Estimates for ideal, clean interfaces

cubic SnF3 (100) deposited on rock-salt NiO (100) was studied in ML-r2SCAN+rVV10, where its work of separation (WoS) equals 0.85 J/m^2. the interface between Zn (0001) and Y-terminated YB2 (11−21) was studied in ML-r2SCAN+rVV10 (remark: this method has passed no lab check, and failed one on pairs that react), where its interfacial cleavage energy equals 1.78 J/m^2. Within ML-r2SCAN+rVV10, α-V3S (110) deposited on orthorhombic CaSO4 (010) (remark: this method failed a lab check: work of separation) is found to have a work of separation (WoS) of 0.55 J/m^2. Within ML-r2SCAN+rVV10, monoclinic ZrTe3 (001) deposited on tetragonal SnF4 (001) (remark: this method failed a lab check: work of separation) is found to have a work of separation (WoS) of 0.24 J/m^2. Within ML-r2SCAN+rVV10, orthorhombic Ir2Si (010) deposited on TiO2 (101) [I4_1/amd] (remark: this method failed a lab check: work of separation) is found to have a work of separation (WoS) of 0.98 J/m^2. Pm-3m LaPd3(100) on I-42d SiO2(001) was studied in ML-r2SCAN+rVV10 (remark: this method failed a lab check: work of separation), where its work of separation (WoS) equals 2.49 J/m^2. hexagonal Nb5N6 (10-12) deposited on trigonal CaSb2O6 (10-11) was studied in ML-r2SCAN+rVV10 (remark: this method failed a lab check: work of separation), where its work of separation (WoS) equals 2.49 J/m^2. Within ML-r2SCAN+rVV10, Fe(110) on KTaO3(110) (cubic perovskite structure) (remark: this method failed a lab check: a work of adhesion's change between two substrates) is found to have an interfacial cleavage energy of 1.24 J/m^2. hexagonal C (0001) deposited on rhombohedral NaNO3 (0001) was studied in ML-r2SCAN+rVV10 (remark: this method failed a lab check: work of separation), where its work of separation (WoS) equals 0.22 J/m^2. cubic ScPd3 (111) deposited on orthorhombic Rb2S5 (001) was studied in ML-r2SCAN+rVV10 (remark: this method failed a lab check: work of separation), where its work of separation (WoS) equals 1.54 J/m^2. NaCl-type InTe (111) deposited on monoclinic Ba2Bi2O5 (10-1) was studied in ML-r2SCAN+rVV10 (remark: this method failed a lab check: work of separation), where its work of separation (WoS) equals 0.37 J/m^2. Within ML-r2SCAN+rVV10, tetragonal TaRu (110) deposited on orthorhombic BaPd (010) is found to have a work of separation (WoS) of 2.15 J/m^2.